Neural-network predictions for materials that may not exist

a-Si0.75Ca0.25O0.554N0.797
functional: ML-r2SCAN with HSE06's shift
remark: a learned potential made the glass; this method failed a lab check
estimated Tauc bandgap Eg: 4.93 eV

ZnAl2SiN4 in Pmn21
functional: ML-evGW0
estimated band gap: 6.01 eV

amorphous SiO2/HfO2 with an oxide layer of 75% Li and 25% Y
functional: ML-r2SCAN
remark: a learned potential made the glass; this method failed a lab check; the HfO2 is largely crystalline
Vth shift: -0.757 V

tetragonal HgGaAlSiSb4 in I-4, tetragonal, (102) slab
functional: ML-r2SCAN
E_surf: 0.52 J/m^2

tetragonal Ag2InBS4 in I-4, tetragonal
functional: ML-r2SCAN
clamped-ion dielectric permittivity ε(∞): 6.85

a-Ga13Si53Sb11Te23
functional: ML-r2SCAN+rVV10
remark: a learned potential made the glass
formation energy relative to the pure elements: 0.09 eV per atom

NbIr in contact with Ga2AsSb(001)
functional: ML-r2SCAN with HSE06 band edges
remark: this method failed a lab check
barrier height ΦBn: 0.10 eV

rhombohedral KCeTe2 in R-3m, rhombohedral, (0001) slab
functional: ML-r2SCAN+rVV10
ionization energy: 1.81 eV

a-Sr0.47Si0.36Nb0.17O0.824N0.527
functional: ML-r2SCAN+rVV10
remark: a learned potential made the glass
material density: 4.11 g/cm3

GaSb/In0.1875Al0.8125As0.1875Sb0.8125 heterostructure on a (001) In0.625Al0.375As substrate
functional: ML-HSE06 with spin–orbit coupling
remark: this method failed a lab check
conduction band lineup (second layer measured from the first layer): 0.03 eV

monoclinic Hf3O3N2 in Cm, monoclinic, V_N center
functional: ML-r2SCAN with HSE06 band edges
remark: further charges may be stable
charge-state transition level (-/0) referenced to the VBM: 3.96 eV

cubic Mn7Fe in Im-3m, cubic
functional: ML-r2SCAN
G: 57 GPa